# Output of a DFT surrogate (not first-principles results)

crystal	theory	remark	work of separation [J/m²]
Fe(110) grown on BiOBr(001)	ML-r2SCAN+rVV10	this method failed a lab check	0.6
CaSO4(100) grown on GaAs(111)A, lattice match 3	ML-r2SCAN+rVV10	this method failed a lab check	0.4
P213 ZrOS(110) on P31c Si3N4(10-10)	ML-r2SCAN+rVV10	this method failed a lab check	2.1
Fm-3m Al(100) on Imm2 Cu2SnTe3(010)	ML-r2SCAN+rVV10	this method failed a lab check	0.9
FeAl6(111) grown on CoF2(110)	ML-r2SCAN+rVV10	this method failed a lab check	1.3
Ta(100) grown on ScAl3N4(010) [wurtzite (11-20)]	ML-r2SCAN+rVV10	this method failed a lab check	2.6
Pnma PbCl2(100) on P63mc CdSe(10-10), fit 4	ML-r2SCAN+rVV10	this method failed a lab check	0.4
NiSb2(010) grown on fcc Zr(100), lattice match 2	ML-r2SCAN+rVV10	this method failed a lab check	2.8
ScAs(100) grown on W2C(101)	ML-r2SCAN+rVV10	this method failed a lab check	2.6
Ra(110) grown on RuGa2(001)	ML-r2SCAN+rVV10	this method failed a lab check	1.7
Fm-3m ScB12(100) on R-3c TeO3(10-11)	ML-r2SCAN+rVV10	this method failed a lab check	5.3
Ni(100) grown on MoO3(100)	ML-r2SCAN+rVV10	this method failed a lab check	1.6
Fddd Ag2SeO4(011) on P2/c MgWO4(110)	ML-r2SCAN+rVV10	this method failed a lab check	0.9
Nb2Se(001) grown on AlGaAs2(112) [zincblende (110)]	ML-r2SCAN+rVV10	this method failed a lab check	0.8
P42/nmc HfO2(100) on P3121 BiPO4(10-10)	ML-r2SCAN+rVV10	this method failed a lab check	1.0
V5Si3(100) grown on RuAl(100)	ML-r2SCAN+rVV10	this method failed a lab check	6.4